Estimated by a model fitted to DFT

When C on Cu's site next to F on O's site in Cu2O (Pn-3m) is calculated with estimated HSE06 hybrid DFT, the binding energy Eb for (C_{Cu}–F_{O})[+1] from C_{Cu}[+1] + F_{O}[0] (> 0 is attractive) is 0.91 eV.
When the potassium–sulfur complex (K_{i}–S_{Si}) in 4H-SiC is calculated with ML-estimated HSE06 hybrid DFT, the binding energy Eb for EF at the VBM (> 0 is attractive) is -0.92 eV.
When the magnesium–carbon complex (Mg_{Sc}–C_{O}) in bixbyite Sc2O3 is calculated with estimated HSE06 hybrid DFT, the binding energy Eb for (C_{O}–Mg_{Sc})[-1] from C_{O}[0] + Mg_{Sc}[-1] (> 0 is attractive) is 0.22 eV.
We ran ML-predicted HSE06 hybrid DFT on the silicon–calcium complex (Si_{N}–Ca_{Al}) in AlN and found that its binding energy Eb for (Ca_{Al}–Si_{N})[-2] from Ca_{Al}[-1] + Si_{N}[-1] (> 0 is attractive) is -0.67 eV.
When the antimony–carbon complex (Sb_{Sn}–C_{O}) in cassiterite (SnO2) is calculated with ML-HSE06 hybrid DFT, the binding energy Eb for (C_{O}–Sb_{Sn})[+5] from C_{O}[+4] + Sb_{Sn}[+1] (> 0 is attractive) is -0.86 eV.
We ran ML-estimated HSE06 hybrid DFT on the complex formed by vanadium in an interstitial position and carbon on the gallium site in GaN and found that its binding energy Eb for (C_{Ga}–vanadium_{i})[0] from C_{Ga}[+1] + vanadium_{i}[0] + e⁻ (> 0 is attractive) is 2.49 eV.
When P on N's site next to S on N's site in BN (F-43m) is calculated with ML-HSE06 hybrid DFT, the binding energy Eb for (P_{N}–S_{N})[+1] from P_{N}[0] + S_{N}[+1] (> 0 is attractive) is -0.3 eV.
We ran surrogate HSE06 hybrid DFT on the potassium–silver complex (K_{i}–Ag_{Cd}) in CdTe and found that its binding energy Eb for neutral defects (> 0 is attractive) is 1.8 eV.
We ran ML-HSE06 hybrid DFT on the chlorine–nitrogen complex (Cl_{i}–N_{O}) in hexagonal La2O3 (P-3m1) and found that its binding energy Eb for (N_{O}–Cl_{i})[-2] from N_{O}[-1] + Cl_{i}[-1] (> 0 is attractive) is 0.13 eV.
We ran estimated HSE06 hybrid DFT on Cu on Mg's site next to Ga on Mg's site in MgO (Fm-3m) and found that its binding energy Eb for neutral defects (> 0 is attractive) is 2.81 eV.
When the tin–carbon complex (Sn_{Hf}–C_{Hf}) in monoclinic HfO2 is calculated with estimated HSE06 hybrid DFT, the binding energy Eb for neutral defects (> 0 is attractive) is 0.41 eV.
When Sn on Si's site next to interstitial F in zinc-blende SiGe (F-43m) (an ordered alloy) is calculated with ML-estimated HSE06 hybrid DFT, the binding energy Eb for (Sn_{Si}–F_{i})[+1] from Sn_{Si}[0] + F_{i}[+1] (> 0 is attractive) is -0.01 eV.
We ran estimated HSE06 hybrid DFT on the chromium–phosphorus complex (Cr_{i}–P_{Si}) in Si and found that its binding energy Eb for (P_{Si}–Cr_{i})[0] from P_{Si}[+1] + Cr_{i}[0] + e⁻ (> 0 is attractive) is 0.16 eV.
We ran ML-HSE06 hybrid DFT on the hydrogen–vacancy complex (H_{i}–V_{O}) in alpha-quartz SiO2 (P3_221) and found that its binding energy Eb for (V_{O}–H_{i})[+3] from V_{O}[+2] + H_{i}[+1] (> 0 is attractive) is -1.32 eV.
When a vacancy of N next to interstitial Li in Si2N2O (Cmc21) is calculated with surrogate HSE06 hybrid DFT, the binding energy Eb for (V_{N}–Li_{i})[-1] from V_{N}[-1] + Li_{i}[0] (> 0 is attractive) is 2.96 eV.
We ran surrogate HSE06 hybrid DFT on the sodium–fluorine complex (Na_{i}–F_{O}) in ZnO and found that its binding energy Eb for EF at the VBM (> 0 is attractive) is -0.53 eV.
We ran ML-estimated HSE06 hybrid DFT on the gallium–carbon complex (Ga_{Ce}–C_{Ce}) in fluorite CeO2 and found that its binding energy Eb for (C_{Ce}–Ga_{Ce})[-3] from C_{Ce}[-2] + Ga_{Ce}[-1] (> 0 is attractive) is 0.56 eV.
When the nickel–lutetium complex (Ni_{Al}–Lu_{Al}) in alpha-Al2O3 (R-3c) is calculated with ML-estimated HSE06 hybrid DFT, the binding energy Eb for (Lu_{Al}–Ni_{Al})[0] from Lu_{Al}[0] + Ni_{Al}[0] (> 0 is attractive) is 0.2 eV.
When the copper–chlorine complex (Cu_{i}–Cl_{O}) in β-Ga2O3 (C2/m) is calculated with ML-estimated HSE06 hybrid DFT, the binding energy Eb for (Cl_{O}–Cu_{i})[+2] from Cl_{O}[+1] + Cu_{i}[+1] (> 0 is attractive) is -0.23 eV.
When Fe on Zr's site next to interstitial Fe in monoclinic ZrO2 (P21/c) is calculated with ML-HSE06 hybrid DFT, the binding energy Eb for (Fe_{Zr}–Fe_{i})[+4] from Fe_{Zr}[+1] + Fe_{i}[+3] (> 0 is attractive) is -0.17 eV.
We ran ML-HSE06 hybrid DFT on In on Ti's site next to Mn on Ti's site in rutile TiO2 (P42/mnm) and found that its binding energy Eb for (In_{Ti}–Mn_{Ti})[+3] from In_{Ti}[+1] + Mn_{Ti}[+2] (> 0 is attractive) is 0 eV.
When the phosphorus–phosphorus complex (P_{Se}–P_{Se}) in 2H-WSe2 (P6_3/mmc) is calculated with ML-HSE06 hybrid DFT, the binding energy Eb for (P_{Se}–P_{Se})[-2] from P_{Se}[-1] + P_{Se}[-1] (> 0 is attractive) is -0.25 eV.
We ran estimated HSE06 hybrid DFT on the lithium–silver complex (Li_{Sn}–Ag_{Sn}) in α-SnO (P4/nmm) and found that its binding energy Eb for (Ag_{Sn}–Li_{Sn})[-1] from Ag_{Sn}[0] + Li_{Sn}[-1] (> 0 is attractive) is 0.19 eV.
We ran ML-predicted HSE06 hybrid DFT on the lithium–phosphorus complex (Li_{i}–P_{O}) in ordered Hf0.5Zr0.5O2 (Pc) (long-range-ordered alloy) and found that its binding energy Eb for (P_{O}–Li_{i})[+2] from P_{O}[+1] + Li_{i}[+1] (> 0 is attractive) is 0.15 eV.